Source of all values: a machine-learned model estimating the named method's output, not calculations or measurements. Some random noise has been added.

For a system consisting of a layer of Rh(111) on a substrate of ZnO(10-10) (wurtzite structure) with a sheet density of 5.0e14 hydrogen atoms per cm² sandwiched between them (remark: not checked against measurements), the ML-estimated r2SCAN relaxed separation work is about 1.0 J/m2.
[ML-estimated r2SCAN] The work of separation (relaxed separated slabs minus the joined interface, per unit area, with the impurity on its preferred side) for the Au(001)/NiSi(011) (MnP structure) interface after the addition of 8.1 atoms of chlorine per square nanometre (remark: not checked against measurements) is about 0.0 J/m2.
Going by ML-estimated r2SCAN+rVV10, the work of separation for Sn(100) bonded to HfGeO4(001) (scheelite structure) with 1.20 ML of oxygen in between (remark: this method failed a lab check: a work of adhesion's change between two substrates) should be 0.9 J/m2.
Modelling Sr(001) bonded to Ti-terminated TiB2(0001) (aluminium diboride structure) with 0.50 ML of oxygen in between (remark: this method has passed no lab check, and failed one on pairs that react) with ML-estimated r2SCAN+rVV10, one finds that the work of adhesion (energy per area to part the interface into relaxed surfaces, leaving the impurity where the energy is lower) is about 1.5 J/m2.
System: a film of Co(0001) on In2O3(11-20) (corundum structure) with oxygen impurities at 1.2e15 cm⁻² at the interface (remark: this method failed a lab check: a work of adhesion's change between two substrates); functional: ML-estimated r2SCAN+rVV10; relaxed work of separation: about 0.23 J/m2.
For a system consisting of a film of Co(0001) on SrO-terminated SrTiO3(001) (cubic perovskite structure) with titanium at a coverage of 0.20 ML at the interface (remark: not checked against measurements), the ML-estimated r2SCAN work of adhesion (energy per area to part the interface into relaxed surfaces, leaving the impurity where the energy is lower) is 1.5 J/m2.
Entry for the Fe(110)/Sc2O3(110) (bixbyite structure) stack with chlorine at 0.58 monolayer coverage between the layers (remark: not checked against measurements): ML-estimated r2SCAN work of adhesion (energy per area to part the interface into relaxed surfaces, leaving the impurity where the energy is lower) = 0.42 J/m2.
Within ML-estimated r2SCAN, the relaxed film-substrate work of separation for Sb(0001) on TiO2(110) (rutile structure) with an amount of oxygen equivalent to 1.17 ML where the two meet (remark: not checked against measurements) comes to 0.86 J/m2.
The ML-estimated r2SCAN functional places the relaxed separation energy per unit area for the In(101)/NbSi2(0001) (C40 structure) interface after the addition of nitrogen at 8.8 atoms per nm² (remark: not checked against measurements) at 0.5 J/m2.
For an interface holding an amount of titanium equivalent to 0.23 ML between Be(0001) and B-terminated TaB2(0001) (aluminium diboride structure) (remark: this method has passed no lab check, and failed one on pairs that react), we find the ML-estimated r2SCAN+rVV10 film-substrate work of separation (including relaxation, with the impurity remaining on the surface where it is more stable) to be about 2.6 J/m2.
The relaxed work of adhesion for NbSi2(11-21) (C40 structure) covered first with hydrogen at 0.31 monolayer coverage and then with Au(111) (remark: not checked against measurements), according to ML-estimated r2SCAN, is about 1.63 J/m2.
Note on an interface holding nitrogen at an areal density of 2.5 nm^-2 between Tl(0001) and SiO2(001) (α-cristobalite structure) (remark: this method failed a lab check: a work of adhesion's change between two substrates): work of adhesion (energy per area to part the interface into relaxed surfaces, leaving the impurity where the energy is lower) with ML-estimated r2SCAN+rVV10 is about 1.7 J/m2.
With exchange and correlation described by ML-estimated r2SCAN+rVV10, the work of separation (relaxed separated slabs minus the joined interface, per unit area, with the impurity on its preferred side) for a film of Mo(110) on Mo2C(101) (ζ-Fe2N structure) with fluorine impurities at 3.5e14 cm⁻² at the interface (remark: this method has passed no lab check, and failed one on pairs that react) is 2.9 J/m2.
With ML-estimated r2SCAN+rVV10, the relaxed film-substrate work of separation for a layer of Cu(001) on a substrate of TaN(001) (rock salt structure) with nitrogen impurities at 1.2e15 cm⁻² sandwiched between them (remark: this method has passed no lab check, and failed one on pairs that react) is about 2.2 J/m2.
Turning to the Ni(111)-on-ZnTiO3(0001) (ilmenite structure) interface carrying 6.0e14 hydrogen atoms per square centimetre (remark: this method failed a lab check: a work of adhesion's change between two substrates), the ML-estimated r2SCAN+rVV10 relaxed work of separation (impurity left on the energetically preferred surface) amounts to about 0.9 J/m2.
Checked the ML-estimated r2SCAN relaxed work of separation for Ti-terminated Ti5Si3(10-11) (Mn5Si3 structure) coated with TiAl(101), with silicon at a dose of 1.1e15 cm^-2 at the boundary (remark: not checked against measurements) and got about 3.2 J/m2.
The relaxed separation energy per unit area for the interface between Pt(001) and Re-terminated ReB2(0001) (rhenium diboride structure) containing 1.09 ML of boron (remark: this method has passed no lab check, and failed one on pairs that react), according to ML-estimated r2SCAN+rVV10, is 4.7 J/m2.
In the ML-estimated r2SCAN+rVV10 description of Bi(0001) in contact with Mo-terminated MoB2(0001) (rhombohedral MoB2 structure) across an interface containing fluorine at a coverage of 1.00 ML (remark: this method has passed no lab check, and failed one on pairs that react), the relaxed interfacial work of separation is about 0.8 J/m2.
